ML estimates for materials that may not exist.

Q: What does ML-r²SCAN+rVV10 with HSE06 band edges give for a XeF4(10-2) [P21/c]/CuAlSe2(101) [I-42d] stack?
A: The valence band offset of XeF4 with respect to CuAlSe2 is -2.0 eV.

Q: What does ML-DFT (r2SCAN) give for F in the Au matrix (T = 800 K)?
A: The free energy of solute segregation to grain boundaries is -0.4 eV.

Q: What does ML-r²SCAN+rVV10 give for SnBi2S4 (2L) (remark: this method failed a lab check)?
A: The work of separation is 0.28 J m-2.

Task: estimate the ML-DFT (r2SCAN) result for Mg2PbO4 (P4122) (at 300 K).
Answer: phonon thermal conductivity of the isotopically pure crystal 11 W/m·K